Surrogate-model predictions

Within surrogate r²SCAN+rVV10, the cubic LaPt2(111)/fcc Co(111) interface is found to have a W_sep of 2.97 J/m2.

the rhombohedral Ti5Al2C3(0001)/TiO2(101) (P42/mnm) interface was studied in surrogate r²SCAN+rVV10 (remark: this method failed a lab check: work of separation), where its W_sep equals 3.46 J/m2.

Within surrogate r²SCAN+rVV10, the orthorhombic SrNbO3(010)/cubic InP(110) interface (remark: this method failed a lab check: work of separation) is found to have a W_sep of 1.22 J/m2.

Within surrogate r²SCAN+rVV10, the tetragonal Ta2Ni(110)/cubic YPt3(111) interface is found to have a W_sep of 4.82 J/m2.

Within surrogate r²SCAN+rVV10, the α-V3S(110)/β′-NbRu(101) interface is found to have a W_sep of 3.88 J/m2.

Within surrogate r²SCAN+rVV10, P63/mmc Zr3Al3C5(0001) on Im-3m Na(111) is found to have a W_sep of 1.36 J/m2.

the L10 NbIr(110)/D03 Fe3Al(110) interface was studied in surrogate r²SCAN+rVV10, where its W_sep equals 4.78 J/m2.

Within surrogate r²SCAN+rVV10, the tetragonal MoO2(001)/orthorhombic Ca2Sn(100) interface (remark: this method failed a lab check: work of separation) is found to have a W_sep of 1.77 J/m2.

Within surrogate r²SCAN+rVV10, the α-Cr2O3(01-12)/perovskite LaRhO3(110) interface is found to have a W_sep of 2.12 J/m2.

Within surrogate r²SCAN+rVV10, the hexagonal Co(0001)/hexagonal MnTe(0001) interface (remark: this method failed a lab check: work of separation) is found to have a W_sep of 1.43 J/m2.

Within surrogate r²SCAN+rVV10, the antifluorite Rh2P(111)/cubic PdCu3(111) interface is found to have a W_sep of 2.69 J/m2.

Within surrogate r²SCAN+rVV10, the cubic LaMg2(100)/tetragonal AgLaOS(001) interface (remark: this method failed a lab check: work of separation) is found to have a W_sep of 2.81 J/m2.

Within surrogate r²SCAN+rVV10, the CuAl2-type Mo2B(101)–CuAu(101) interface (remark: this method has passed no lab check, and failed one on pairs that react) is found to have a W_sep of 3.41 J/m2.

the hexagonal WN(10-10)/orthorhombic SiSe2(010) interface was studied in surrogate r²SCAN+rVV10 (remark: this method failed a lab check: work of separation), where its W_sep equals 0.39 J/m2.

the fcc Au(111)/c-BN(110) interface was studied in surrogate r²SCAN+rVV10 (remark: this method failed a lab check: work of separation), where its W_sep equals 0.59 J/m2.

Within surrogate r²SCAN+rVV10, Pnma SrSnO3(010) on I-42m Cu2CdSnS4(001) is found to have a W_sep of 0.78 J/m2.